Estimated by a model fitted to DFT

Sb_i migration in fluorite-type CaF2 (q = +1) was studied in ML-r2SCAN meta-GGA, where its migration barrier equals 1.16 eV.